To the reader: each result here is what a machine-learned model estimates the named functional would give, not a calculation or measurement. Some random noise has been added.

When substitutional strontium on the gallium site next to substitutional lithium on the gallium site in GaP is treated with estimated HSE06 hybrid DFT, the E_bind for neutral defects (positive if bound) is 1.06 eV.
Applied to phosphorus substituting for Se with the hafnium adatom as its nearest neighbour in tungsten diselenide monolayer, estimated HSE06 hybrid DFT gives the pair stabilization energy (energy saved by combining two neutral defects into a neutral complex) as 1.4 eV.
For the Mo$_\text{i}$–As$_\text{O}$ complex in rhombohedral AlLaO$_{3}$, the binding energy E$_{b}$ (> 0 is attractive) for neutral defects expected from estimated HSE06 hybrid DFT is 4.7 eV.
Turning to selenium at a substitutional site complexed with silver in an interstitial position in diamond (C), the estimated HSE06 hybrid DFT binding energy (positive if they attract) (between neutral defects) amounts to 1.3 eV.
The entry for the niobium–vacancy complex (Nbᵢ–V_O) in rutile SnO₂ (P4₂/mnm, tetragonal) records the estimated HSE06 hybrid DFT binding energy Eb (neutral defects, positive = bound) as about 1.00 eV.
Property: pair binding energy (energy of the isolated neutral defects minus that of the neutral pair); system: tungsten disulfide monolayer with fluorine at a site normally held by S sitting right next to an adsorbed chlorine atom; estimated HSE06 hybrid DFT value: 2.2 eV.
The pair binding energy (neutral pair from neutral constituents, energy cost of separating the pair) obtained with estimated HSE06 hybrid DFT for a ruthenium interstitial complexed with an aluminum-for-cadmium substitution in cadmium telluride is 0.8 eV.
Modelling a complex of a boron interstitial and a sodium interstitial (B(i)–Na(i)) in β-Si3N4 with estimated HSE06 hybrid DFT, one finds that the binding energy of the complex (positive means attraction) for neutral defects is 1.3 eV.
The estimated HSE06 hybrid DFT number for the complex binding energy for neutral defects (energy released on pairing) of the Fe–Ti complex (Fe_Zn–Ti_i) in zinc-blende ZnS (F-43m) is about 2.8 eV.
The value we adopt for the estimated HSE06 hybrid DFT complex binding energy (positive if bound) for neutral defects of Sb on S's site next to interstitial Co in 2H-WS2 (P63/mmc) is about 1.4 eV.
The estimated HSE06 hybrid DFT number for the binding energy (positive if they attract) (between neutral defects) of the complex formed by interstitial chromium and a titanium interstitial in rutile O₂Ti is -1.1 eV.
In the case of the Bi_Ga–B_i pair in CuAu-I ordered InGaAs2 (chemically ordered alloy), the binding energy (positive if they attract) (between neutral defects) from estimated HSE06 hybrid DFT is about 0.8 eV.
